Estimates, from a fitted model

For each compound: ML-estimated bulk modulus B [gigapascals]; ML-estimated enthalpy of formation [eV/atom]; ML-estimated melting point [kelvin]; ML-estimated Debye characteristic temperature [kelvins]; ML-estimated highest zone-centre phonon frequency [cm⁻¹]
Yb₃Ga₅O₁₂ (ytterbium gallium oxide) = 180, -2.86, 2124, 507, 772
hexagonal intermetallic CaNi₅ (P6/mmm, #191) = 130, -0.14, 1599, 412, 319
Cd0.01Cu0.99Ti2 = 130, -0.08, 1276, 389, 304
cubic intermetallic Pb₀.₁₃Ir₀.₈₇ (Fm3̄m, #225) = 280, 0.08, 2193, 296, 204
intermetallic TiNi₂ = 180, -0.37, 1535, 440, 334
intermetallic AlRh₃ = 220, -0.52, 1834, 380, 297
SrAg₂O₂ (strontium silver oxide) = 77, -1.33, 1430, 238, 472
intermetallic Al₀.₀₆Pt₀.₉₄Rh₂ = 270, -0.04, 1980, 383, 243
intermetallic SmMn₂ = 67, -0.07, 1318, 251, 242
Na₃Sr₆Cd₃Bi₂F₂₇ = 67, -3.23, 1171, 314, 435
Fe0.85Ni2.15P = 200, -0.47, 1293, 377, 419
P63/mmc GdSc2 = 49, -0.13, 1568, 254, 198
Sc0.5Zr0.61F3.39 = 57, -3.95, 1512, 376, 612
CdP3Pt10 = 210, -0.40, 1434, 220, 379
HgS₀.₀₈Se₀.₉₂ = 56, -0.23, 981, 145, 227
Ca₄Ir₆S₁₉ (calcium iridium sulfide) = 90, -0.85, 1418, 291, 403